Approximate values from a learned model for known or invented materials (not first-principles results):

When SrBaPt in P-3m1, no. 164 is calculated with ML-DFT-r2SCAN, the estimated band gap is 0.0 eV.

When La3TeO6(AlO3) in P63, no. 173 is calculated with ML-r2SCAN and HSE06, the high-frequency dielectric constant is 3.7.

We ran ML-r2SCAN and r2SCAN+rVV10 on AgBe2InSe4 in Cm and found that its high-frequency dielectric constant is 6.9.

When glassy GeO1.286N0.476 is calculated with ML-DFT-r2SCAN (remark: a learned potential made the glass), the per-atom formation energy is -1.6 eV atom⁻¹.

We ran ML-DFT-HSE06 on YIn3Rh4Se9S3 in P312, no. 149 and found that its estimated band gap is 1.2 eV.

When the Si(100)/PdSn4 interface, with Bi segregation is calculated with ML-r2SCAN with HSE06 band edges (remark: this method failed a lab check), the electron barrier height is 0.5 eV.

When glassy 33.6Y2O3–36.1BaO–17.2Bi2O3–13.1La2O3 (mol%) is calculated with ML-r2SCAN+rVV10 (remark: a learned potential made the glass), the energy of formation ΔE_f is -3.1 eV atom⁻¹.

We ran ML-HSE06 + SOC on the AlGaAs (75% Al)/AlGaAs (18.75% Al) heterojunction (substrate: GaAs(001)) (remark: this method failed a lab check) and found that its CBO (Al0.1875Ga0.8125As − Al0.75Ga0.25As) is -0.1 eV.

When monolayer GaSe on Au(110) is calculated with ML-r2SCAN+rVV10 with HSE06 band edges (remark: this method failed a lab check), the electron barrier height is 0.8 eV.

When Cu5NiAu2 in R-3m, no. 166 is calculated with ML-DFT-r2SCAN, the bulk modulus K is 165 GPa.

We ran ML-r2SCAN+rVV10 on cubic C(111) on a Th3N4(0001) substrate (remark: this method failed a lab check) and found that its work of separation W_sep is 3.4 J m⁻².

When the Al0.125Ga0.875As0.375Sb0.625/ZnMgS (6.25% Zn) heterojunction (substrate: In0.1875Al0.8125As(001)) is calculated with ML-HSE06 + SOC (remark: this method failed a lab check), the CBO (Zn0.0625Mg0.9375S − Al0.125Ga0.875As0.375Sb0.625) is 0.3 eV.

When amorphous Mo46Nb27Cu27 is calculated with ML-DFT-r2SCAN (remark: a learned potential made the glass), the ρ is 9.2 g/cm^3.

We ran ML-DFT-HSE06 on the (103) facet of NaBa2BiTe in P4/nmm, no. 129 (from the bulk band edges) and found that its E_vac − E_VBM is 3.3 eV.

When amorphous Al90Hf10 oxynitride with 17% N is calculated with ML-r2SCAN+rVV10 (remark: a learned potential made the glass), the ρ is 4.0 g/cm^3.

When the a-Al0.5Ti0.5O1.27N0.32/1L-MoTe2 interface is calculated with ML-r2SCAN with hybrid band edges (remark: a learned potential made the glass; this method failed a lab check), the conduction band offset (Al0.5Ti0.5O1.27N0.32 minus MoTe2) is 0.3 eV.

When Y3CrAl3Si2 in P-62m, no. 189 is calculated with ML-DFT-r2SCAN, the formation energy is -0.6 eV atom⁻¹.

When Sc2ZrO5 in Pnma, no. 62 (300 K) is calculated with ML-DFT-r2SCAN, the lattice contribution to thermal conductivity in the isotopically pure limit is 2.6 W/m·K.

When glassy Nb0.86Ta0.14O2.282N0.146 is calculated with ML-r2SCAN with HSE06's shift (remark: a learned potential made the glass; this method failed a lab check), the estimated Tauc optical gap is 3.9 eV.

We ran ML-r2SCAN+rVV10 with HSE06 band edges on P21/c As2Se3(010) on Fd-3m Si(100), fit 3 and found that its VBO (As2Se3 − Si) is -0.3 eV.

When Ba4TiMo2Ir2Au2C4 in Cmm2 is calculated with ML-DFT-r2SCAN, the plasma energy ħω_p is 2.5 eV.

When a B atom occupying an Al lattice site in chalcopyrite GaAlN2 is calculated with ML-DFT-HSE06 (remark: further charges may be stable), the (+1/0) donor level above the valence band is 0.4 eV.

When Na14Sc3PbAu2 in C2/c, no. 15 is calculated with ML-DFT-r2SCAN, the shear modulus is 6 GPa.

We ran ML-HSE06 + SOC on the In0.3125Al0.625Ga0.0625As/In0.25Ga0.75As0.75Sb0.25 heterojunction (substrate: InP(110)) (remark: this method failed a lab check) and found that its CBO (In0.25Ga0.75As0.75Sb0.25 − In0.3125Al0.625Ga0.0625As) is -0.4 eV.

When the Y_Te–Te_Y double antisite in Y6TeO12 in R-3, no. 148 (charge: 0) is calculated with ML-DFT-r2SCAN, the formation energy of a close antisite pair is 2.8 eV.

When YH2(111) on a KBr(100) substrate is calculated with ML-r2SCAN+rVV10 (remark: this method failed a lab check), the work of separation W_sep is 0.3 J m⁻².

We ran ML-r2SCAN with HSE06's shift on glassy 64.7SiO2–14.4P2O5–15.6CaO–5.4La2O3 (mol%) (remark: a learned potential made the glass; this method failed a lab check) and found that its estimated Tauc optical gap is 6.8 eV.

When a vacancy on the Se sublattice in Al4GeSe7 in Pc, no. 7 (growth conditions most conducive to defect formation) is calculated with ML-r2SCAN+rVV10 with HSE06 band edges (remark: further charges may be stable), the E_form (E_F at midgap) is 2.0 eV.

We ran ML-DFT-r2SCAN on the (100) facet of K4Cd2SnGe in P21, no. 4 and found that its surface energy γ is 0.2 J m⁻².

We ran an ML model of a dielectric-dependent hybrid + SOC on the BaZr0.5Ti0.5O3/Ba0.5Ca0.5Sn0.75Ti0.25O3 heterojunction (substrate: PbSnO3(001)) (remark: this method failed a lab check) and found that its VBO (BaZr0.5Ti0.5O3 − Ba0.5Ca0.5Sn0.75Ti0.25O3) is 0.3 eV.

We ran ML-DFT-r2SCAN on the (111) surface of Ca2PdO4 in I4/mmm and found that its WF is 5.2 eV.

When the (100) facet of Y4MgRh3O12 in P-1, no. 2 is calculated with ML-DFT-r2SCAN, the WF is 4.4 eV.